monoclinic K8GaAs7S16 (P21/m, No. 11)
functional: ML-r2SCAN
clamped-ion permittivity ε_∞ computed with the r2SCAN functional: 4.50

CaZr3Cu2Se6S2 (R-3m)
functional: ML-HSE06
ε_∞: 8.9

orthorhombic Gd3Y2V5O20 (Pnna, No. 52)
functional: ML-r2SCAN
clamped-ion permittivity ε_∞ computed with the r2SCAN functional: 4.05

trigonal SrCd2F6 (P-31m, No. 162)
functional: ML-r²SCAN+U and HSE06
ε_∞: 2.16

Rb2BaU2S7 (I4/mmm)
functional: ML-r²SCAN and r²SCAN+rVV10
ε_∞: 5.94

WNb2Te12 (C2/c)
functional: ML-r2SCAN
ε_∞: 15.8

monoclinic LaErP2O8 (C2/c, No. 15)
functional: ML-r2SCAN
clamped-ion permittivity ε_∞ computed with the r2SCAN functional: 3.25

monoclinic Y2HgO4 (C2/m, No. 12)
functional: ML-r2SCAN
clamped-ion permittivity ε_∞ computed with the r2SCAN functional: 4.35

Sr2BiV3O11 (P-1)
functional: ML-HSE06
ε_∞: 3.88

Sr2MgSe3 (Cmc21)
functional: ML-r2SCAN
clamped-ion permittivity ε_∞ computed with the r2SCAN functional: 4.47

rhombohedral germanium carbide (GeC) (R3m, No. 160)
functional: ML-r2SCAN
ε_∞: 7.31

tetragonal CaCu2GeS4 (I-42m, No. 121)
functional: ML-HSE06
ε_∞: 5.85